SrSm2FeSe5 [I4/mcm] was studied in ML-r²SCAN (remark: 4f moments left out), where its absolute DOS spin polarization at EF equals 88.1 %.
Within ML-r²SCAN, La₂CuAl₂ intermetallic [C2/m, monoclinic] is found to have an imaginary part of the interband dielectric function at 1.5 eV of 25.6.
Within ML-r²SCAN with HSE06 band edges, Y on Zr's site in Ca4Zr2TiPtO12 [P21/m] (remark: further charges may be stable) is found to have a trap depth Ec − Et (0/1−) of 2.90 eV.
Within ML-r²SCAN, VZn5Ni5MoRu2 [P4/mmm] is found to have a lowest-energy plasmon of 13.7 eV.